Machine-learning estimates, not calculations

formula, method, remark, work of separation per unit area [J/m²]
Ca (100) (Fm-3m) on Li2O (111) (Fm-3m), estimated r²SCAN+rVV10, this method failed a lab check: work of separation, 0.29
NiSi (001) (Pnma) on Ba2ZnSb2 (010) (Ibam), estimated r²SCAN+rVV10, this method failed a lab check: work of separation, 1.3
CoGa3 (001) (P42/mnm) on Ac (100) (Fm-3m), estimated r²SCAN+rVV10, -, 2.45